# Neural-network predictions for materials that may not exist (not simulated directly)

Q: What does ML-r²SCAN+rVV10 give for cubic C(100) grown on tetragonal Rb2HgO2(001) (remark: this method failed a lab check)?
A: The work of separation is 0.3 J/m².

Q: What does ML-r2SCAN give for AgCrCeS4 (space group Imma)?
A: The formation energy is -1.2 eV/atom.